Surrogate-model predictions

polar orthorhombic hafnium dioxide (Pca2_1), defect pair of C at the O position and In at the Hf position (C_O–In_Hf) by ML-HSE => binding energy (positive if they attract) (between neutral defects) 3.11 eV